# ML estimates for known or invented materials (not first-principles results)

We ran ML-r²SCAN on Y4Bi2Co (I-42d) and found that its magnetic transition temperature from mean-field theory (MFT) is 168 K.